{"formula": "La2Cu4Ni4O11", "sg": "R-3", "xc": "ML-r2SCAN", "αV/3 at 300 K [×10⁻⁶ K⁻¹]": 9.9}
{"formula": "tetragonal intermetallic Hf3Mn2(112) slab", "sg": "P42/mnm, #136", "xc": "ML-r2SCAN", "E_vac − EF [eV]": 3.61}
{"formula": "monoclinic zinc beryllium oxide Zn2BeO3", "sg": "Cc, #9", "xc": "ML-HSE06", "high-frequency dielectric constant ε∞": 3.50}
{"formula": "Sn2Au7Ca", "sg": "P-4m2", "xc": "ML-r2SCAN", "estimated VBM–CBM gap [eV]": 0.00}
{"formula": "amorphous silicon tantalum scandium oxynitride (Si0.58Ta0.31Sc0.11O1.05N0.7)", "xc": "ML-r2SCAN", "remark": "a learned potential made the glass", "estimated band gap Eg including band-tail states [eV]": 2.55}
{"formula": "orthorhombic barium strontium iron oxide Ba3Sr3Fe4O12", "sg": "Ama2, #40", "xc": "ML-r2SCAN+U", "average electron effective mass [m₀]": 7.2}
{"formula": "TiAl3(101) [I4/mmm] deposited on RbErS2(10-14) [R-3m], fit 2", "xc": "ML-r2SCAN+rVV10", "remark": "this method failed a lab check", "work of separation (WoS) [J/m2]": 0.93}
{"formula": "Sr2PtHfO6", "sg": "C2/m", "case": "(20-1) surface", "xc": "ML-r2SCAN", "ionization potential (IP) [eV]": 3.96}
{"formula": "InGaSb (In content 6.25%)/AlAsSb (Sb content 87.5%) heterostructure, (001) orientation, at the in-plane lattice constant of GaP", "xc": "ML-HSE06 + SOC", "remark": "this method failed a lab check", "VBO (In0.0625Ga0.9375Sb relative to AlAs0.125Sb0.875) [eV]": 0.64}
{"formula": "Li2Ta2OSeF8", "sg": "P1", "xc": "ML-r2SCAN", "estimated VBM–CBM gap [eV]": 3.29}
{"formula": "rhombohedral lithium calcium lead chloride Li2CaPbCl6", "sg": "R3, #146", "xc": "ML-r2SCAN", "bulk modulus K [GPa]": 27.1}
{"formula": "monoclinic SiSeS", "sg": "C2/m, #12", "case": "F replacing S, growth conditions most conducive to defect formation", "xc": "ML-r2SCAN+rVV10 with HSE06 band edges", "remark": "further charges may be stable", "defect formation enthalpy with the Fermi energy at midgap [eV]": 1.80}
{"formula": "tetragonal lanthanum iron osmium silicide La2FeOs3Si4", "sg": "P-4m2, #115", "case": "neutral missing La atom, La-rich regime", "xc": "ML-r2SCAN", "formation energy [eV]": 4.83}
{"formula": "tetragonal KY(SeO4)2", "sg": "I-4, #82", "case": "Se-on-Y antisite defect", "xc": "ML-DD-RSH-CAM", "remark": "further charges may be stable", "ε(0/1−) − Ev [eV]": 4.52}
{"formula": "monoclinic intermetallic Nd3Cu4Sn4", "sg": "C2/m, #12", "xc": "ML-r2SCAN", "electrical resistivity at 300 K [uOhm cm]": 27.1}
{"formula": "orthorhombic vanadium cobalt sulfide V21CoS9", "sg": "Cmce, #64", "case": "one vanadium and one sulfur atom with their lattice sites swapped, charge: 0", "xc": "ML-r2SCAN", "site-exchange energy for two neighboring atoms [eV]": 2.44}